Estimates, from a fitted model

# ML-estimated E_g [electron volts]
Li₂Al₂SiSe₆ is 3.62
MgMn₃O₄ is 3.89
Na₂In₂SiSe₆ is 2.64
Ba₂GeSe₃.₈₄Te₀.₁₆ is 2.06
Sr0.17Pb0.83Se is 0.65
Pnnm Be3In2P4 is 1.26
Ho0.58In0.42Cu0.78Se2 is 1.42
Ga₀.₂₆Al₀.₇₄P₀.₅₄Sb₀.₄₆ is 1.68
Sr₃FeS₄Cl is 1.56
In₇Sb₃As₃.₉₂N₀.₀₈ is 0.12
Pr₃Te₃P is 0.84
GaSbO₃ is 3.49
KPb₂Br₅ is 3.47
SrGeAg₂Se₄ is 1.38
YbCeMn₃Mo₃Se₁₅ is 0.83
ZnC0.8O0.2N2 is 3.66